| Compound | Space group | System | Theory | Remark | Result |
|---|---|---|---|---|---|
| LiSiC2 | I4_1/a | Al_C center, in the growth that favours it most | ML-r²SCAN with HSE06 band edges | further charges may be stable | defect formation energy at mid-gap 4.27 eV |
| amorphous SiO2/HfO2 with an oxide layer of 50% B and 50% Cs | - | - | ML-r2SCAN meta-GGA | a learned potential made the glass; this method failed a lab check; the HfO2 is largely crystalline | threshold voltage shift -1.485 V |
| interface between a-Ca0.9Sc0.1O1.05 and 4H-SiC | - | - | ML-r²SCAN with hybrid band edges | a learned potential made the glass; this method failed a lab check | conduction-band offset ΔEc (insulator relative to the semiconductor) -0.51 eV |
| GaAs(110) covered by PrH2(110) | - | - | ML-r²SCAN+rVV10 | this method failed a lab check | work of separation 1.61 J m-2 |
| Hf14ZrMoO32 | P1 | - | ML-r2SCAN meta-GGA | - | predicted band gap Eg 1.65 eV |
| AgSn4Se6 | Cm | - | ML-HSE06 hybrid DFT | - | predicted band gap Eg 0.00 eV |
| Cs4MgNiO4 | C2/m | (20-1) surface | ML-r²SCAN+rVV10 | - | E_vac − E_VBM 1.84 eV |
| Ta5Ge3C | P6_3/mcm | (10-12) face | ML-r2SCAN meta-GGA | - | work function 4.14 eV |
| Mg4O | R-3m | - | ML-r2SCAN meta-GGA | - | bulk modulus B 58 GPa |
| Sr3CdAl4O10 | Pca2_1 | - | ML-r2SCAN meta-GGA | - | CBM effective mass 0.46 mₑ |
| P3-NaVS2 | - | (10-14) face, from the bulk band edges | ML-r²SCAN+rVV10 | - | E_vac − E_VBM 4.22 eV |
| YMgZnIn | F-43m | - | ML-r2SCAN meta-GGA | - | Drude plasma frequency 4.32 eV |
| ordered BeTe0.5Se0.5 | R3m | - | ML-r2SCAN meta-GGA | - | direction-averaged phonon thermal conductivity of the isotopically pure crystal at 300 K from the Boltzmann transport equation with r2SCAN 76 W/(m K) |
| La2ScPtSe2 | I4mm | - | ML-r²SCAN+rVV10 | - | Drude plasma frequency 2.91 eV |
| TiW(111) [bcc (111)] covered by CaMg2Bi2(0001) | - | - | ML-r²SCAN+rVV10 | this method failed a lab check | work of separation 2.68 J m-2 |
| amorphous Si0.72Ge0.2Ba0.08O1.92 | - | - | ML-r2SCAN meta-GGA | a learned potential made the glass | DC dielectric constant 5.22 |